Task: estimate the ML-r2SCAN+rVV10 with HSE06 band edges result for AgMg(110) on ZnO(10−10) (wurtzite structure).
Answer: electron barrier -0.09 eV